formula & space group & system & functional & remark & result \\
\hline
(001) Cu1 O3 Sn1 surface & Pmmn, #59 & - & ML-r²SCAN+U+rVV10 & - & surface energy 0.46 J/m2 \\
Ag(111) coating on spinel-type MgAl2O4(001) & - & - & ML-r²SCAN+rVV10 with HSE06 band edges & - & electron barrier 3.26 eV \\
Au6 Lu3 Ni12 P1 & P-6, #174 & - & ML-GGA-PBEsol & - & energy of formation -0.36 eV/atom \\
(10-11) As2 Hf3 Pt1 surface & P-6m2, #187 & - & ML-r²SCAN & - & surface energy 1.50 J/m2 \\
As1 Ge1 Rh2 & Pmc21, #26 & - & ML-r²SCAN & - & shear modulus 82 GPa \\
Be12 Br2 H4 Se9 & R-3m, #166 & - & ML-r²SCAN+rVV10 & - & shear modulus 23.3 GPa \\
Li(110) coating on lithiophosphate-type Li3PO4(010) & - & - & ML-r²SCAN+rVV10 & this method failed a lab check & work of separation 0.51 J/m² \\
(112) As2 Bi7 Hg2 Ta3 surface & P-4m2, #115 & - & ML-r²SCAN+rVV10 & - & surface energy 0.59 J/m2 \\
SrMoO4 & P21/c & La on Sr's site, in the growth that favours it most & ML-r²SCAN with HSE06 band edges & further charges may be stable & formation energy with Fermi level in mid gap -1.03 eV \\
Ir1 Mn2 & Cmcm, #63 & neutral Ir vacancy, Ir-rich & ML-r²SCAN & - & defect formation energy 2.46 eV \\
Cd1 Ga4 Ge4 Se1 & R3m, #160 & Ge antisite on the Se site & ML-r²SCAN with HSE06 band edges & further charges may be stable & transition level above valence band (0/-1) 0.16 eV \\
Cs2NaAlIn2F18 & R-3m & - & ML-r²SCAN+U & - & mean electron mass 15.5 m_e \\